Estimates, from a fitted model

For each compound: ML-estimated refractive index; ML-estimated thermal conductivity λ [W/(m K)]
Bi₃Er₃Ga₂O₁₂ | 2.18 1.76
CsF₄Y | 1.46 1.89
AlCrO₄Pb | 2.13 2.39
CCaNa₃O₇P | 1.53 1.35
K2LaTa2ClO7 | 1.94 1.72
Ni3SnO4F2 | 1.95 6.4
FeHKPS₅ | 2.14 1.45
Sr₄Ir₀.₉₅Bi₀.₀₅O₆ | 2.02 2.16
Br₆FeK₂Na (Fm3̄m) | 1.90 0.90
LiCa2P3O10 | 1.61 1.80
Cd₂H₈I₂O₁₂S₃ | 1.67 1.03
Al₄O₇Tl₂ | 1.86 2.65
BMn₃N₃ | 2.67 9.3
LiN₂NaO₄ | 1.49 1.86
CoF₂H₄O₂ | 1.50 2.46
Mn0.776Zn0.194Mg0.014Fe0.01Ca0.006CO3 | 1.77 3.18
lithium fluorosilicate | 1.35 3.92
PbN₀.₃S₀.₇O₄ | 1.90 0.92
Bi₂SO₁₀Te₀.₄Mn₁.₆ | 2.11 1.39
Ga₀.₂In₀.₈P | 3.12 14.8
BiBr₆K₃ (C2/c) | 1.84 0.412
CrCuF₅KO₂ | 1.63 1.18
Li₂Mn₂O₁₂Se₃ | 1.75 2.00
H₁₂O₁₂Sc₂Sr₃ | 1.66 1.65